Surrogate-model predictions

Sr on Si's site next to interstitial Na in diamond cubic Si (Fd-3m) was studied in ML-HSE06 hybrid DFT (remark: shallow levels aren't counted), where its (0/-) acceptor level above the valence band equals 0.66 eV. A Ca–Be defect pair (Ca_Zr–Be_i) in monoclinic zirconia (P21/c, monoclinic) was studied in estimated HSE06 hybrid DFT, where its binding energy of the complex for neutral defects (energy released on pairing) equals 7.32 eV. A Nb–Y defect pair (Nb_Ge–Y_Ge) in α-quartz germanium dioxide was studied in ML-estimated HSE06 hybrid DFT, where its binding energy of the complex for neutral defects (energy released on pairing) equals 3.88 eV. Within surrogate HSE06 hybrid DFT, a Ga–Ni defect pair (Ga_C–Ni_i) in cubic diamond (carbon) (remark: shallow levels aren't counted) is found to have a (0/-) acceptor level below the conduction band of 1.72 eV. A Cl–S defect pair (Cl_N–S_N) in AlN (aluminum nitride) was studied in ML-predicted HSE06 hybrid DFT, where its binding energy of the complex for p-type limit, E_F = E_v (energy released on pairing) equals -0.95 eV. Within estimated HSE06 hybrid DFT, a Ta–Na defect pair (Ta_Hf–Na_i) in zircon-type hafnium silicate is found to have a binding energy of the complex for Ta_Hf (q = -3) + Na_i (q = -1) ⇌ (Ta_Hf-Na_i) (q = -4) (energy released on pairing) of 1.12 eV. Within ML-predicted HSE06 hybrid DFT, Sb on Si's site next to interstitial Na in alpha-quartz SiO2 (P3221) is found to have a binding energy of the complex for Sb_Si (q = +1) + Na_i (q = +1) ⇌ (Sb_Si-Na_i) (q = +2) (energy released on pairing) of -1.1 eV. Within ML-HSE06 hybrid DFT, Ga on P's site next to P on In's site in zinc-blende InP (F-43m) is found to have a binding energy of the complex for E_F = E_v + E_g/2 (energy released on pairing) of 1.77 eV. Within surrogate HSE06 hybrid DFT, an Al–Li defect pair (Al_Ti–Li_Ti) in anatase (titanium dioxide) (remark: shallow levels aren't counted) is found to have a (0/-) acceptor level above the valence band of 1.22 eV. Interstitial Mo diffusion in CdTe (cadmium telluride) (charge state 0) was studied in ML-estimated HSE06 hybrid DFT, where its migration barrier equals 0.93 eV. Within estimated r2SCAN meta-GGA, Mg migration by the interstitial mechanism in SiC (P63mc) (4H, charge 0) is found to have a migration barrier of 2.16 eV. Within estimated HSE06 hybrid DFT, W migration by the vacancy mechanism in ZnS (F-43m) (zinc-blende, on Zn's site, paired with a vacancy of Zn, charge +2) is found to have a migration barrier of 2.05 eV. Within ML-estimated HSE06 hybrid DFT, a Ga–Li defect pair (Ga_i–Li_i) in GaN (gallium nitride) is found to have a binding energy of the complex for Ga_i (q = +1) + Li_i (q = +1) + 2 e⁻ ⇌ (Ga_i-Li_i) (q = 0) (energy released on pairing) of 0.39 eV. Within surrogate r2SCAN meta-GGA, Hf migration by the interstitial mechanism in BeO (P63mc) (wurtzite, charge +4) is found to have a migration barrier of 2.6 eV. Within ML-estimated HSE06 hybrid DFT, Nb on Mo's site next to Sc on Mo's site in 2H-MoS2 (P63/mmc) is found to have a binding energy of the complex for neutral defects (energy released on pairing) of -0.14 eV. Within ML-HSE06 hybrid DFT, F on O's site next to Zn on Zr's site in HfZrO4 (Pc) (an ordered alloy) is found to have a binding energy of the complex for F_O (q = +1) + Zn_Zr (q = 0) ⇌ (F_O-Zn_Zr) (q = +1) (energy released on pairing) of 0.52 eV.